## Fe₃Ge/GaN(0001) metal-semiconductor junction
ML-r2SCAN with HSE06 band edges results
remark: this method failed a lab check
φBn: 1.12 eV

## Pd₅B₂/diamond(001) metal-semiconductor junction
ML-r2SCAN with HSE06 band edges results
remark: this method failed a lab check
φBn: 4.42 eV

## ZrAl₃/InAlP₂(001) metal-semiconductor junction
ML-r2SCAN with HSE06 band edges results
remark: this method failed a lab check
φBn: 0.92 eV

## Cr₃Si/SiGe(110) metal-semiconductor junction
ML-r2SCAN with HSE06 band edges results
remark: this method failed a lab check
φBn: 0.61 eV

## Ru₂Si/β-Ga₂O₃(001) metal-semiconductor junction
ML-r2SCAN with HSE06 band edges results
remark: this method failed a lab check
φBn: 0.60 eV

## HfGe/GaN(101̄0) metal-semiconductor junction
ML-r2SCAN with HSE06 band edges results
remark: this method failed a lab check
φBn: 0.64 eV

## YZn on GaAs(001)
ML-r2SCAN with HSE06 band edges results
remark: this method failed a lab check
φBn: 0.27 eV

## ErAu₂/InAs(001) metal-semiconductor junction
ML-r2SCAN with HSE06 band edges results
remark: this method failed a lab check; 4f levels left out
φBn: -0.64 eV

## TiSb on GaAs(110)
ML-r2SCAN with HSE06 band edges results
remark: this method failed a lab check
φBn: 0.51 eV

## Nb3Sn on Ge(110)
ML-r2SCAN with HSE06 band edges results
remark: this method failed a lab check
φBn: 0.52 eV

## MnPt₃/AlN(0001) metal-semiconductor junction
ML-r2SCAN with HSE06 band edges results
remark: this method failed a lab check
φBn: 3.26 eV

## LaSn₃/4H-SiC(0001) metal-semiconductor junction
ML-r2SCAN with HSE06 band edges results
remark: this method failed a lab check
φBn: 1.32 eV